Machine-learning estimates, not calculations

estimated r2SCAN+rVV10 run on Fm-3m LiBr(110) grown on Pnma La2TiO5(001) finished: interfacial work of separation = 0.9 J m⁻²
estimated r2SCAN+rVV10 run on P4/mbm YB4(001) grown on Pca21 ZrO2(100) (remark: this method failed a lab check: work of separation) finished: interfacial work of separation = 2.2 J m⁻²
estimated r2SCAN+rVV10 run on P-6m2 WC(11-20) on P42/nmc ZrO2(001) (remark: this method failed a lab check: work of separation) finished: interfacial work of separation = 2.2 J m⁻²
estimated r2SCAN+rVV10 run on I4/mmm Sr2TiO4(110) on Fm-3m ScN(100) finished: interfacial work of separation = 0.7 J m⁻²
estimated r2SCAN+rVV10 run on Pm-3m NbRh3(100) grown on Pm-3m YMg(110) finished: interfacial work of separation = 4 J m⁻²
estimated r2SCAN+rVV10 run on R-3m B6As(10-11) on Pnma LaLuO3(001) finished: interfacial work of separation = 2.1 J m⁻²
estimated r2SCAN+rVV10 run on I41md NbAs(001) grown on Fm-3m Co(111) finished: interfacial work of separation = 4.3 J m⁻²
estimated r2SCAN+rVV10 run on Pm-3m Ti3AlC(100) grown on P63/m PrBr3(10-11) (remark: this method failed a lab check: work of separation) finished: interfacial work of separation = 0.8 J m⁻²
estimated r2SCAN+rVV10 run on P4/mmm Ba2Nb5O9(001) on F-43m CdSe(100) (remark: this method failed a lab check: work of separation) finished: interfacial work of separation = 1.1 J m⁻²
estimated r2SCAN+rVV10 run on P4132 Mo3Al2C(100) grown on Pm-3m ZrRh3(111) finished: interfacial work of separation = 4.6 J m⁻²
estimated r2SCAN+rVV10 run on Cmcm AgCuS(010) grown on Immm K2PtS2(011) finished: interfacial work of separation = 0.4 J m⁻²
estimated r2SCAN+rVV10 run on Cmcm BaPd(010) grown on P6/mmm La10Si8O3(10-10) finished: interfacial work of separation = 1.1 J m⁻²
estimated r2SCAN+rVV10 run on Pm-3n V3Ge(111) grown on Ccce AuSn4(001) finished: interfacial work of separation = 2.9 J m⁻²
estimated r2SCAN+rVV10 run on Pm-3n V3Sb(100) grown on I41md TaAs(001) finished: interfacial work of separation = 5.1 J m⁻²
estimated r2SCAN+rVV10 run on Fm-3m Cu(111) grown on Pnma SrCO3(100) (remark: this method failed a lab check: work of separation) finished: interfacial work of separation = 0.7 J m⁻²
estimated r2SCAN+rVV10 run on Cd(0001) on HfO2(111) (baddeleyite structure) (remark: this method failed a lab check: a work of adhesion's change between two substrates) finished: interfacial work of separation = 0.5 J m⁻²
estimated r2SCAN+rVV10 run on P63/mmc Cr2AlC(0001) grown on Pm-3m PrB6(111) finished: interfacial work of separation = 4 J m⁻²
estimated r2SCAN+rVV10 run on P63/mmc Ti2AlC(0001) grown on F-43m CuI(111)A (remark: this method failed a lab check: work of separation) finished: interfacial work of separation = 1.4 J m⁻²
estimated r2SCAN+rVV10 run on Fm-3m Yb(111) grown on Pm-3m YAg(111) finished: interfacial work of separation = 1.8 J m⁻²
estimated r2SCAN+rVV10 run on R-3m PtCoO2(01-12) on Pnma LaLuO3(001) (remark: this method failed a lab check: work of separation) finished: interfacial work of separation = 1.9 J m⁻²
estimated r2SCAN+rVV10 run on Im-3m W(111) on Pnma Ni2Si(100) finished: interfacial work of separation = 5.4 J m⁻²
estimated r2SCAN+rVV10 run on Re(0001)/Al-terminated V2AlC(0001) (remark: this method has passed no lab check, and failed one on pairs that react) finished: interfacial work of separation = 4.3 J m⁻²
estimated r2SCAN+rVV10 run on Fm-3m ErSb(100) grown on P6/mmm NdGa2(10-12) finished: interfacial work of separation = 1.7 J m⁻²
estimated r2SCAN+rVV10 run on P-421c Pd4S(001) on P4/mmm TiAl(110) finished: interfacial work of separation = 4.3 J m⁻²
estimated r2SCAN+rVV10 run on P4/mmm TiAlN2(001) [rock salt (100)] grown on P21/c MoO2(10-1) finished: interfacial work of separation = 2.7 J m⁻²
estimated r2SCAN+rVV10 run on R3m ZrCl2(0001) grown on Fm-3m NaBr(100) finished: interfacial work of separation = 0.2 J m⁻²
estimated r2SCAN+rVV10 run on P63/mmc Pm(0001) grown on Pnma HfSi(001) finished: interfacial work of separation = 2.5 J m⁻²
estimated r2SCAN+rVV10 run on Pm-3m NbO(110) grown on P21/m HfS3(001) (remark: this method failed a lab check: work of separation) finished: interfacial work of separation = 1.6 J m⁻²
estimated r2SCAN+rVV10 run on Pm-3m KNiF3(100) on Pnma SrHfO3(010) finished: interfacial work of separation = 2.3 J m⁻²
estimated r2SCAN+rVV10 run on Fd-3m MgCu2(110) on P6/mmm YSi2(10-10) finished: interfacial work of separation = 2.7 J m⁻²
estimated r2SCAN+rVV10 run on P213 PdGa(100) grown on P6/mmm HfB2(11-20) finished: interfacial work of separation = 3 J m⁻²
estimated r2SCAN+rVV10 run on P63/mmc Zr(10-11) on Fm-3m ThP(100) finished: interfacial work of separation = 2.4 J m⁻²